Estimates from a network trained on simulations for materials that may not exist (not simulated directly).

[ML-r2SCAN+rVV10] amorphous Si39B26Ca26Zr9 oxide (remark: a learned potential made the glass): mass density = 2.77 g/cm³
[ML-DFT (r2SCAN)] LaPt2In (P63/mmc), (10-12) slab: work function φ = 3.57 eV